Estimates, from a fitted model

For each compound: ML-estimated band gap [eV]; ML-estimated Debye temperature Θ_D [kelvins]; ML-estimated bulk modulus [GPa]; ML-estimated melting temperature [K]
Ag2Ge2Mg3Se8: 2.00, 218, 46.9, 1081
Ba4O21Se6V2: 2.89, 277, 42.0, 1088
Tb4TiSe3.88S0.12O4: 0.27, 281, 85, 1863
Cd0.69Zn0.06Sc2.1Ag0.2Se4: 1.46, 232, 68, 1568
PdCaI4O12: 1.94, 239, 35.4, 766
Cl3La5P2S9: 3.15, 261, 49.8, 1387
CsHg4Ga5Te12: 1.31, 151, 26.3, 938
Ca2NF0.7H0.3: 2.74, 491, 70, 1593
Sb0.63Bi0.37SeI: 1.45, 134, 22.5, 753
Cs2Hg3Cl8: 3.77, 124, 15.6, 575
Al2BaCa12Se19Sr3: 3.15, 268, 49.0, 1696
Y1.94La0.06O3: 5.73, 482, 146, 2586
La5As2S9Cl2.88H0.12: 2.87, 253, 46.3, 1326
Co0.94Pt0.06Sb3: 0.24, 304, 99, 1123
Gd2MgO6Pt: 2.76, 413, 172, 2117
B0.7P0.3: 2.63, 1030, 157, 2105